Learned estimates of DFT results for real and hypothetical materials (not first-principles results).

* BaZn$_{6}$Pd$_{2}$TlSb$_{24}$ in Fd$\bar{3}$, no. 203: ML-DFT-PBEsol G-modulus 25.3 GPa